crystal  symmetry  method  electron mass (along c) [m_e]
Zn3As2O6  Pbam  ML-r2SCAN meta-GGA  1.34
(PO)(BrOF4)  Pnma  ML-r²SCAN+rVV10  8.8